According to ML-r²SCAN, the interface between VN and ZnTe(110) has an interface energy per unit area of 1.0 J/m2.
At the ML-r²SCAN level, MoMn$_{7}$As$_{16}$ (#10) shows a compression modulus of 79 GPa.
At the ML-r²SCAN level, Eu2Ga9C7 (Pmma) shows a predicted band-gap energy of 0.0 eV.
At the ML-HSE06 level, B-site Be in Sr$_{2}$BN$_{2}$F (#62) (remark: further charges may be stable) shows an acceptor ionization energy (0/-1) of 0.9 eV.
At the ML-r²SCAN level, BaGa$_{4}$Nb$_{2}$O$_{12}$ (#87) shows an electron effective mass m* of 2.1 m₀.
At the ML-HSE06 level, CaYO2F (R3m) shows a predicted band-gap energy of 5.6 eV.
At the ML-r²SCAN+rVV10 level, the Sr$_{2}$Tl(Se$_{4}$)(OH)$_{6}$·6H$_{2}$O(010) surface (#2) shows a surface energy of 0.3 J/m2.
According to ML-r²SCAN, the neutral N vacancy in Mg$_{2}$Fe$_{2}$Hf$_{2}$N (#12) (N-rich) has an energy of formation of 3.6 eV.
At the ML-r²SCAN level, Au$_{3}$Co$_{2}$Se$_{8}$ (#12) shows an enthalpy of formation of -0.1 eV per atom.
At the ML-r²SCAN level, a neutral O vacancy in SnGeO4 (Cmmm) (O-rich) shows an energy of formation of 4.2 eV.
At the ML-r²SCAN level, the interface between PdBi$_{2}$ and Si(001) shows an interface energy per unit area of 0.6 J/m2.
According to ML-r²SCAN+rVV10 with HSE06 band edges, AlGaAs$_{2}$(100) [P$\bar{4}$m2] [zincblende (110)] covered by ZrB$_{2}$(0001) [P6/mmm] (remark: this method failed a lab check) has a Schottky barrier height for electrons of 0.7 eV.
According to ML-r²SCAN, LiLa$_{7}$Ta$_{7}$IO$_{32}$ (#1) has an electron effective mass m* of 4 m₀.
At the ML-r²SCAN with HSE06 band edges level, Ni2In3 on Ge(111) (remark: this method failed a lab check) shows a Schottky barrier height for electrons of 0.6 eV.
According to ML-r²SCAN+rVV10 with HSE06 band edges, KNdS$_{2}$(10$\bar{1}$4) [R$\bar{3}$m] grown on YNiBi(110) [F$\bar{4}$3m] (remark: 4f levels left out) has a valence band offset E$_{v}$(KNdS$_{2}$) − E$_{v}$(YNiBi) of -2.7 eV.
At the ML-DD-RSH-CAM level, Ba-site K in BaAl$_{2}$Sb$_{2}$O$_{7}$ (#155) (remark: further charges may be stable) shows an acceptor ionization energy (0/-1) of 1.4 eV.
At the ML-r²SCAN level, Zn6InNi3Pt7 (I4/mmm) shows a compression modulus of 191 GPa.
At the ML-HSE06 level, Au$_{2}$MgS$_{4}$ (#12) shows a predicted band-gap energy of 1.2 eV.
At the ML-r²SCAN level, amorphous W65Co21Si14 (remark: a learned potential made the glass) shows a dens. of 15.7 g/cc.
At the ML-r²SCAN level, the Hf$_{6}$CN$_{3}$(20$\bar{1}$) surface (#11) shows a surface energy of 2.0 J/m2.
At the ML-r²SCAN+rVV10 level, MgO(100) [Fm$\bar{3}$m] deposited on BaCeO$_{3}$(010) [Pnma] (remark: this method failed a lab check) shows a separation work of 1.1 J/m2.
According to ML-HSE06, Cd-site Se in stannite Ag$_{2}$CdSnS$_{4}$ (remark: further charges may be stable) has a charge-state transition level (+1/0) referenced to the VBM of 0.3 eV.
According to ML-r²SCAN, CaRhAl$_{11}$ (#12) has a plasma frequency of 5.7 eV.
At the ML-HSE06 + spin-orbit coupling level, the InAs/In$_{0.1875}$Ga$_{0.8125}$Sb heterojunction, strained to Si$_{0.5}$Ge$_{0.5}$ (001) (remark: this method failed a lab check) shows a valence band offset E$_{v}$(InAs) − E$_{v}$(In$_{0.1875}$Ga$_{0.8125}$Sb) of -0.8 eV.